{"formula": "Fe4Rh4Pt5", "sg": "Fm-3m", "xc": "ML-r2SCAN meta-GGA", "average linear thermal expansion coefficient at 300 K [ppm/°C]": 9.9}
{"formula": "RbSi", "sg": "C2/c", "case": "B on Si's site, in the growth that favours it most", "xc": "ML-r2SCAN with HSE06 band edges", "remark": "further charges may be stable", "defect formation energy E^f for a mid-gap Fermi level [eV]": 2.11}